# Predictions of a model fitted to DFT for possibly hypothetical materials (not simulated directly)

When the dysprosium iron germanide Dy$_{3}$Fe$_{2}$Ge$_{4}$ (P$\bar{1}$) is calculated with ML-DFT (r2SCAN), the elastic constant (C11) is 166 GPa.
When the bismuth gallium tantalum sulfide Bi$_{7}$Ga$_{16}$TaS$_{32}$ (I4) is calculated with ML-r2SCAN+rVV10, the elastic constant (C11) is 62 GPa.
When V$_{8}$Ru$_{3}$Pd intermetallic (P4/mmm) is calculated with ML-DFT (r2SCAN), the elastic constant (C11) is 363 GPa.
We ran ML-DFT (r2SCAN) on Rh4Al11 (R3) and found that its elastic constant (C11) is 254 GPa.
We ran ML-DFT (r2SCAN) on Ac$_{2}$La$_{2}$FeSi$_{10}$Mo$_{3}$ (P2/m) and found that its elastic constant (C11) is 230 GPa.
We ran ML-DFT (r2SCAN) on the scandium chromium silicide ScCrSi$_{2}$ (Pbam) and found that its elastic constant (C11) is 235 GPa.
We ran ML-DFT (r2SCAN) on Cu2Si2NiAgW (I4/mmm) and found that its elastic constant (C11) is 272 GPa.
We ran ML-DFT (r2SCAN) on Zr$_{4}$Rh$_{3}$Sn intermetallic (Pmm2) and found that its elastic constant (C11) is 186 GPa.
When the yttrium nickel boride Y$_{2}$NiB$_{10}$ (Pbam) is calculated with ML-DFT (r2SCAN), the elastic constant (C11) is 396 GPa.
When Bi6CoTe2 (Amm2) is calculated with ML-r2SCAN+rVV10, the elastic constant (C11) is 81 GPa.
When Sr$_{3}$La$_{9}$Si$_{12}$Pd$_{4}$ (P1) is calculated with ML-DFT (r2SCAN), the elastic constant (C11) is 117 GPa.
When Mn$_{2}$Te$_{2}$RhS$_{2}$ (R3m) is calculated with ML-DFT (r2SCAN), the elastic constant (C11) is 82 GPa.
When Hf2Ta2MnZn3 (P21/c) is calculated with ML-DFT (r2SCAN), the elastic constant (C11) is 242 GPa.
When K$_{4}$Sn$_{4}$As$_{3}$PO$_{20}$ (C2/c) is calculated with ML-DFT (r2SCAN), the elastic constant (C11) is 128 GPa.
We ran ML-DFT (r2SCAN) on HgRe2O8 (P-3m1) and found that its elastic constant (C11) is 44 GPa.
When the radium hafnium molybdenum oxide Ra$_{2}$HfMoO$_{6}$ (P2$_{1}$/c) is calculated with ML-r2SCAN+U, the elastic constant (C11) is 275 GPa.